crystal, symmetry, system, theory, remark, result
MgEr/AlGaN2(000-1) metal-semiconductor junction, -, -, ML-r2SCAN, -, interfacial energy γ -0.99 J m-2
P4/mmm Sr2Nb5O9(001) on R-3c LaAlO3(10-11), -, -, ML-r2SCAN+rVV10 with HSE06 band edges, this method failed a lab check, n-type Schottky barrier 0.95 eV
"amorphous Zn–As–Sb–Se (21 at.% Zn, 6 at.% As, 13 at.% Sb and 60 at.% Se)", -, -, ML-r2SCAN+rVV10, a learned potential made the glass, formation energy E_f -0.32 eV per atom
Zr2BP4O15, P31m, -, "ML-r2SCAN+U, with HSE06's ε∞", -, static relative permittivity 7.4
amorphous Zr0.47Ti0.41Bi0.12Ox, -, -, ML-r2SCAN, a learned potential made the glass, ε(0) 26.6
amorphous Si57Zr32Sc11 oxynitride with 42% N, -, -, ML-r2SCAN with HSE06's shift, a learned potential made the glass; this method failed a lab check, estimated band gap energy by the Tauc method 3.81 eV
chalcopyrite-type SnZnSb2 (001) surface, -, -, an ML model of the study of adsorption in HSE06+D4 (starting from r2SCAN+rVV10's structures), -, adsorption energy ΔE_S calculated with HSE06+D4 -0.45 eV
"film of crystalline HfV on a-ZrO2, with 2 interfacial O atoms per nm²", -, -, ML-r2SCAN, a learned potential made the glass, rigid work of separation 4.32 J m-2
amorphous Si0.7Sr0.3O1.7 on Si3Ge, -, -, ML-r2SCAN with hybrid band edges, a learned potential made the glass; this method failed a lab check, "conduction band offset (CBO, Si0.7Sr0.3O1.7 relative to Si3Ge) 2.57 eV"
Ba2PbO4, I4/mmm, -, ML-r2SCANh, -, static relative permittivity 25.3
"SiGe (Ge fraction 0.53125)/SiSn (Sn fraction 0.0625) heterojunction, (001) orientation, at the in-plane lattice constant of Si0.5Ge0.5", -, -, ML-HSE06 + SOC, this method failed a lab check, E_c(Si0.9375Sn0.0625) - E_c(Si0.46875Ge0.53125) -0.33 eV
SrGa2GeMoO8, No. 2, -, ML-GW (G₀W₀@r2SCAN), -, estimated band-gap energy 2.16 eV
Ca3Na2I8, No. 12, -, ML-HSE06, -, static relative permittivity 6.19
orthorhombic NiSi(001)/orthorhombic AgCuS(010) stack, -, -, ML-r2SCAN+rVV10, this method failed a lab check, work of separation (WoS) 1.69 J m-2
"AlGaSb (Al fraction 0.125)/HgCdSe (Hg fraction 0.5) heterojunction, (001) orientation, at the in-plane lattice constant of In0.625Ga0.375As", -, -, ML-HSE06 + SOC, this method failed a lab check, E_c(Hg0.5Cd0.5Se) - E_c(Al0.125Ga0.875Sb) -1.32 eV
Ga4Sc9AsO5, No. 115, -, ML-PBEsol, -, shear modulus of elasticity 56 GPa
cubic LiCl(100)/cubic SrTiO3(110) stack, -, -, ML-r2SCAN+rVV10, this method failed a lab check, work of separation (WoS) 0.63 J m-2
Au7Bi2Ni2La5Sr8, No. 123, -, ML-r2SCAN, -, Drude plasma energy ħΩ_p 2.71 eV
Ga2S3, No. 12, -, ML-r2SCAN+U, -, estimated band-gap energy 1.71 eV
CdAs2O6, No. 15, -, ML-r2SCAN+rVV10, -, B_0 63 GPa
Hf7GeNb8O24N8, No. 1, -, ML-HSE06, -, heat of formation -2.58 eV per atom
Sc6LiTe2, P-62m, (10-10) surface, ML-r2SCAN, -, work function 3.29 eV
"In0.8125Ga0.1875As0.5625P0.4375/InP heterojunction, (001) orientation, at the in-plane lattice constant of InP", -, -, ML-HSE06 + SOC, this method failed a lab check, E_v(In0.8125Ga0.1875As0.5625P0.4375) - E_v(InP) 0.30 eV
La3AsP2, No. 164, -, ML-r2SCAN, -, Drude plasma energy ħΩ_p 0.54 eV
Heusler SnFeNi2 (110) surface, -, -, ML-r2SCAN, -, work function 4.60 eV
Si3SnTeIr6Ru2, Cmm2, (010) surface, ML-r2SCAN, -, ΔE_O* (r2SCAN) 1.55 eV
cubic LaH2(111)/Th3P4-type Th3Sb4(110) stack, -, -, ML-r2SCAN+rVV10, this method failed a lab check, work of separation (WoS) 1.32 J m-2
NbSbO5, No. 148, -, ML-r2SCAN, -, high-frequency dielectric constant ε_∞ (r2SCAN) 4.58
MgWO3, Pnma, -, ML-PBEsol, -, shear modulus of elasticity 88 GPa
"β-Al0.75In0.5Ga0.75O3/β-(Al0.375Ga0.625)2O3 heterojunction, (−201) orientation, at the in-plane lattice constant of β-In0.25Ga1.75O3", -, -, an ML model of a dielectric-dependent hybrid + SOC, this method failed a lab check, E_c(β-Al0.75Ga1.25O3) - E_c(β-Al0.75In0.5Ga0.75O3) 0.25 eV
PtAg5, P4/mmm, (110) surface, ML-r2SCAN, -, work function 4.39 eV
Ni3Si/O-terminated diamond(111) metal-semiconductor junction, -, -, ML-r2SCAN, -, interfacial energy γ -2.44 J m-2